crystal	space group	functional	predicted band gap [eV]
VRe$_{2}$GeSe$_{4}$S$_{2}$	C2, no. 5	ML-HSE06 hybrid DFT	1.02
Sc$_{3}$IrO$_{6}$	R$\bar{3}$m, no. 166	ML-HSE06 hybrid DFT	3.67
Ag$_{2}$NiCl$_{6}$	Pnnm, no. 58	ML-HSE06 hybrid DFT	0.41
SrAg$_{15}$ZnFe$_{8}$Al$_{7}$Se$_{32}$	P$\bar{4}$, no. 81	ML-HSEsol	1.57
Tl$_{24}$Hg$_{7}$MnBr$_{40}$	I$\bar{4}$m2, no. 119	ML-HSEsol	2.43
Ba$_{3}$Sc$_{2}$NpO$_{9}$	P$\bar{3}$m1, no. 164	ML-HSE06 hybrid DFT	3.56
Lu$_{2}$SiSe$_{5}$	C2/c, no. 15	ML-HSE06 hybrid DFT	2.67
TlB$_{3}$O$_{5}$ (thallium triborate)	P2$_{1}$2$_{1}$2$_{1}$, no. 19	ML-DD-RSH-CAM	6.97